Nb4AsC2S (P-6m2) was studied in ML-DFT (r2SCAN), where its predicted band gap E_g equals 0.0 eV. the orthorhombic CaInBr3(023) surface (Cmcm) was studied in ML-r²SCAN+rVV10, where its surface energy γ equals 0.3 J m-2. monoclinic Rb2Ca2Ge3O9 (Pc) was studied in ML-DFT (r2SCAN), where its electron band mass equals 0.5 m0. monoclinic Sb3Te4Cl (Cc) was studied in ML-hybrid DFT (HSE06), where its heat of formation equals -0.2 eV atom⁻¹. trigonal ZnGa4Se5 (P-3m1) was studied in ML-DFT (r2SCAN), where its modulus of elasticity in shear equals 15 GPa. trigonal Sc2ThCo3 (P-3m1) was studied in ML-DFT (r2SCAN), where its predicted band gap E_g equals 0.0 eV. Within ML-r²SCAN with hybrid band edges, amorphous Al0.6Ca0.4O1.3 on 4H-SiC (remark: a learned potential made the glass; this method failed a lab check) is found to have a conduction band offset ΔE_c (positive if lower in 4H-SiC) of 0.7 eV. melt-quenched amorphous germanium-arsenic-selenium (14 at.% Ge, 11 at.% As and 75 at.% Se) was studied in ML-r²SCAN+rVV10 (remark: a learned potential made the glass), where its Young's modulus (Y) equals 13 GPa. rhombohedral CaLa3Mn3CrO12 (R3) was studied in ML-r²SCAN+U and HSE06, where its static dielectric constant κ equals 34. monoclinic HfTaSnAsC2O12 (C2/c) was studied in ML-DFT (r2SCAN), where its electron band mass equals 3 m0. Within ML-DFT (r2SCAN), GaAs(110) covered by Zr2Pd is found to have an areal energy density of the interface of -0.2 J m-2. Ag2CdGeS4 (I-4) was studied in ML-DFT (r2SCAN) (remark: without LO-TO splitting), where its highest phonon wavenumber at q = 0 (without LO–TO splitting) equals 371 cm-1. Within ML-r²SCAN+rVV10, monolayer MoSe2 on TiS2 is found to have a work per unit area to rigidly separate the interface of 0.3 J m-2. monoclinic Ba2N2Se (C2/c) (absolute temperature 300 K) was studied in ML-DFT (r2SCAN), where its lattice contribution to thermal conductivity in the isotopically pure limit equals 1.7 W/m·K. Within ML-r²SCAN with hybrid band edges, amorphous Y0.6Si0.4N1.13 on GaN (remark: a learned potential made the glass; this method failed a lab check) is found to have a conduction band offset ΔE_c (positive if lower in GaN) of 0.8 eV. a GaAs1−xSbx (x = 0.9375)/InSb heterostructure (substrate: In0.8125Ga0.1875As0.3125P0.6875(110)) was studied in ML-HSE06 with spin–orbit coupling (remark: this method failed a lab check), where its conduction band offset ΔE_c (positive if lower in GaAs0.0625Sb0.9375) equals -0.4 eV. Within an ML model of the study of adsorption in HSE06 (starting from r²SCAN's structures), the orthorhombic YGaNi13B3P(001) surface (Pmmm) is found to have a HCOO adsorption energy (HSE06) of -2.4 eV. Within ML-DFT (r2SCAN), Pt3Hf deposited on a-HfSiO4 (remark: a learned potential made the glass) is found to have an unrelaxed W_ad of 1.2 J m-2. Within ML-r²SCAN+rVV10 with HSE06 band edges, an ilmenite-type CaSnO3(01-12)/orthorhombic ZnSiN2(100) stack is found to have a valence band offset ΔE_v (positive if lower in ZnSiN2) of -1.6 eV. K(110) on NbB(010) (CrB structure) was studied in ML-r²SCAN+rVV10 (remark: this method failed a lab check), where its work of separation equals 0.9 J m-2. trigonal BaAg2SnSb2 (P-3m1) was studied in ML-r²SCAN+rVV10, where its heat of formation equals -0.4 eV atom⁻¹. Within ML-r²SCAN+rVV10 with HSE06 band edges, a face-centered cubic Au(111)/orthorhombic Ag3PSe4(110) Schottky contact (remark: this method failed a lab check) is found to have a Φ_Bn of 0.6 eV. La replacing Ca in monoclinic Ca2Ge2As3P (C2) (defect formation energy minimized over growth conditions) was studied in ML-r²SCAN with HSE06 band edges (remark: further charges may be stable), where its E_form (E_F at midgap) equals 1.1 eV. 1L PdSe2 contacted by As(0001) was studied in ML-r²SCAN+rVV10 with HSE06 band edges (remark: this method failed a lab check), where its Φ_Bn equals 0.9 eV.